crystal	space group	theory	R at λ = 633 nm [%]
NbMn12	I-4m2	ML-r2SCAN meta-GGA	55.6
Sc3HfNb3N8	R-3m, rhombohedral	ML-r2SCAN meta-GGA	21.3
Pd3Au2Zn2	C2/m, monoclinic	ML-r2SCAN meta-GGA	60.7
Mn3VZn2Ni3Pt5	Cmmm, orthorhombic	ML-r2SCAN meta-GGA	61.2